Output of a DFT surrogate

Within ML-r2SCAN+rVV10, YTi2S6 (C2/m) is found to have a predicted E_gap of 0.00 eV.
Mg6Al3In9N16 (P63mc) was studied in ML-r2SCAN meta-GGA, where its predicted E_gap equals 0.80 eV.
Within ML-r2SCAN meta-GGA, Cu2Pd9Te (P4/mmm) is found to have a predicted E_gap of 0.00 eV.
Within ML-r2SCAN meta-GGA, Ca2Pd5Ag (I4/mmm) is found to have a predicted E_gap of 0.00 eV.
Within ML-r2SCAN meta-GGA, GaHf2O4 (Imm2) is found to have a predicted E_gap of 0.00 eV.
Within ML-r2SCAN+rVV10, Fr3Ra3AlHg2Sb3 (P-1) is found to have a predicted E_gap of 0.30 eV.
Within ML-r2SCAN meta-GGA, Mn9Pt2Au (P4bm) is found to have a predicted E_gap of 0.00 eV.
Pr3Co4Sb13Pt5 (Pm-3n) was studied in ML-r2SCAN meta-GGA (remark: 4f levels left out), where its predicted E_gap equals 0.00 eV.
Within ML-r2SCAN0, FrLiPbO3 (P21/m) is found to have a predicted E_gap of 3.51 eV.
Within ML-r2SCAN meta-GGA, In8C4Te3 (R-3m) is found to have a predicted E_gap of 0.00 eV.
Ca4MnSnO6 (C2/c) was studied in ML-r2SCAN+U, where its predicted E_gap equals 2.12 eV.
Ti4Si (P4/nmm) was studied in ML-r2SCAN meta-GGA, where its predicted E_gap equals 0.00 eV.
HfScPtS (Cmcm) was studied in ML-rev-vdW-DF2, where its predicted E_gap equals 0.00 eV.
Within ML-r2SCAN meta-GGA, AlGaCu9Sn (P2/m) is found to have a predicted E_gap of 0.00 eV.
Sr3Zn3Si (P3m1) was studied in ML-r2SCAN meta-GGA, where its predicted E_gap equals 0.00 eV.
La16AlGe31 (P2/m) was studied in ML-r2SCAN meta-GGA, where its predicted E_gap equals 0.00 eV.
Within ML-r2SCAN+U+rVV10, CaMg14CoO16 (Pmmm) is found to have a predicted E_gap of 3.43 eV.
Within ML-r2SCAN meta-GGA, Pt5MgS (P4/mmm) is found to have a predicted E_gap of 0.00 eV.
CsEr12Os7Rh12 (Pm) was studied in ML-r2SCAN meta-GGA (remark: 4f levels left out), where its predicted E_gap equals 0.00 eV.
BaLa4Te5 (C2/m) was studied in ML-r2SCAN+rVV10, where its predicted E_gap equals 0.00 eV.
Within ML-r2SCAN+rVV10, Mo3H18Se24N4O10 (P-1) is found to have a predicted E_gap of 1.28 eV.
Within ML-r2SCAN meta-GGA, Ba5Zr2N6 (P-1) is found to have a predicted E_gap of 1.76 eV.
Within ML-r2SCAN+U, CoPtGa2O6 (Pbcn) is found to have a predicted E_gap of 1.80 eV.
CaPbTi2O6 (Amm2) was studied in ML-GGA-PBEsol, where its predicted E_gap equals 2.05 eV.
RbHfAsSe (R3m) was studied in ML-r2SCAN meta-GGA, where its predicted E_gap equals 0.77 eV.
Within ML-r2SCAN meta-GGA, Ti10Nb4Ga (P-1) is found to have a predicted E_gap of 0.00 eV.
Within ML-r2SCAN+rVV10, C15H16F3NO4 (P-1) is found to have a predicted E_gap of 3.11 eV.
Sr4YAl2 (F222) was studied in ML-r2SCAN meta-GGA, where its predicted E_gap equals 0.00 eV.
Within ML-r2SCAN meta-GGA, Ge2Ni4HgAs3 (P-4m2) is found to have a predicted E_gap of 0.00 eV.
Ba3ScRhSb4 (C2/m) was studied in ML-r2SCAN meta-GGA, where its predicted E_gap equals 0.00 eV.
C5H13KAs2O9P2 (P-1) was studied in ML-r2SCAN+rVV10, where its predicted E_gap equals 5.23 eV.
Sr3Li4LaNbGe2O13 (P-3m1) was studied in ML-r2SCAN meta-GGA, where its predicted E_gap equals 3.83 eV.